{"compound": "CsWO3F", "space_group": "P-1", "method": "ML-r2SCAN and HSE06", "εs": 7.9}
{"compound": "SrGa5AsSe7", "space_group": "Cm", "method": "ML-r2SCAN and r2SCAN+rVV10", "εs": 13.4}
{"compound": "Ba14V8Sn2O33", "space_group": "R3m", "method": "ML-PBEsol+U", "εs": 23.4}
{"compound": "BaPt4P6", "space_group": "C2/c", "method": "ML-DFT (r2SCAN)", "εs": 21.8}
{"compound": "Mg3Si7Ge5As2P6", "space_group": "P-1", "method": "ML-r2SCANh", "εs": 11.4}
{"compound": "ordered CsTbMgTe1.5S1.5", "space_group": "Cmcm", "method": "ML-r2SCAN and r2SCAN+rVV10", "εs": 10.5}
{"compound": "BaZrTi3O9", "space_group": "P-6c2", "method": "ML-DFT (r2SCAN)", "εs": 31.6}
{"compound": "Ca3TeS2O12", "space_group": "Cc", "method": "ML-DFT (r2SCAN)", "εs": 10.9}
{"compound": "nickel(II) metavanadate", "space_group": "P-3", "method": "ML-r2SCAN+U and HSE06", "εs": 18.4}
{"compound": "SrHf7O15", "space_group": "P-1", "method": "ML-DFT (r2SCAN)", "εs": 18.5}
{"compound": "InGaO3", "space_group": "P63/mmc", "method": "ML-hybrid DFT (HSE06)", "εs": 11.8}
{"compound": "BaReSbO7", "space_group": "R-3", "method": "ML-r2SCANh", "εs": 10.4}
{"compound": "Tl4TiO4", "space_group": "I-4", "method": "ML-DFT (r2SCAN)", "εs": 21.9}
{"compound": "Sr2Pu2TaAlO9", "space_group": "Fm-3m", "method": "ML-r2SCAN+U and HSE06", "εs": 27.6}
{"compound": "Ag2Zn3F8", "space_group": "C2/m", "method": "ML-DFT (r2SCAN)", "εs": 7.3}
{"compound": "CaNi2O2", "space_group": "I41/amd", "method": "ML-DFT (r2SCAN)", "εs": 18.7}
{"compound": "YAlTe3", "space_group": "Pnn2", "method": "ML-r2SCAN and r2SCAN+rVV10", "εs": 10.9}
{"compound": "barium closo-dodecaborate", "space_group": "C2/c", "method": "ML-DFT (r2SCAN)", "εs": 4.69}
{"compound": "La2SmCl9O36", "space_group": "R3", "method": "ML-DFT (r2SCAN)", "εs": 6.6}
{"compound": "CaC4O4", "space_group": "I4/mcm", "method": "ML-DFT (r2SCAN)", "εs": 7.4}
{"compound": "Y2CuInS4", "space_group": "I41/a", "method": "ML-r2SCAN and r2SCAN+rVV10", "εs": 31.5}
{"compound": "CaHfNb2O8", "space_group": "C2/c", "method": "ML-hybrid DFT (HSE06)", "εs": 19.4}
{"compound": "Ti(CrO4)2", "space_group": "C2/c", "method": "ML-r2SCAN and r2SCAN+rVV10", "εs": 15.2}
{"compound": "Mg5Al2Te10", "space_group": "P1", "method": "ML-r2SCANh", "εs": 9.0}
{"compound": "ordered In0.5Ga0.5Sb", "space_group": "P-4m2", "method": "ML-r2SCAN and r2SCAN+rVV10", "εs": 17.7}
{"compound": "Na3NpHf2N6", "space_group": "C2/m", "method": "ML-r2SCAN and HSE06", "εs": 25.0}
{"compound": "magnesium metatitanate", "space_group": "R3c", "method": "ML-DFT (r2SCAN)", "εs": 22.9}
{"compound": "Cs4B9S9", "space_group": "I-43m", "method": "ML-DFT (r2SCAN)", "εs": 5.12}
{"compound": "Y2Am3Bi4I3O12", "space_group": "P-1", "method": "ML-r2SCAN and HSE06", "εs": 19.2}
{"compound": "BiCr2AlO6", "space_group": "R3", "method": "ML-r2SCAN+U and HSE06", "εs": 19.1}
{"compound": "MgSnS2", "space_group": "R-3m", "method": "ML-hybrid DFT (HSE06)", "εs": 102}
{"compound": "CaGa2P2O7", "space_group": "R32", "method": "ML-DFT (r2SCAN)", "εs": 8.1}